Estimated by a model fitted to DFT

{"formula": "Ta-terminated Ta₂N(101̄1)–La(001) interface", "xc": "ML-r²SCAN+rVV10", "remark": "this method has passed no lab check, and failed one on pairs that react", "work of separation [J m⁻²]": 3.22}